Estimates from a network trained on simulations for possibly hypothetical materials (not calculations)

Q: What does ML-r²SCAN give for ZnMn4Ta [F-43m, cubic]?
A: The estimated band gap is 0.00 eV.

Task: estimate the ML-r²SCAN result for Mn4Tl3Sn4 [Immm].
Answer: estimated band gap 0.00 eV